Approximate values from a learned model for real and hypothetical materials (not calculations):

formula; symmetry; functional; result
In5Cu3Si3Pd; Cmmm; ML-r2SCAN; plasma energy 5.62 eV
Mn4Cr2Fe8Ge3Mo2; P21/m; ML-r2SCAN; plasma energy 2.16 eV
MgTa2RuC; P4/mmm; ML-r2SCAN; plasma energy 3.72 eV
Sc4IrAsTe2; P2/m; ML-r²SCAN+rVV10; plasma energy 2.70 eV
SrSn2Ge2; P-3m1; ML-r2SCAN; plasma energy 3.26 eV
Ni2Be3B; P6_3/mmc; ML-r2SCAN; plasma energy 4.93 eV
Ba2Zn5Al5; Amm2; ML-r2SCAN; plasma energy 3.40 eV
Sc2MgAg; P4/mmm; ML-r²SCAN, from the Fermi surface; mean plasma energy ħω_p 3.88 eV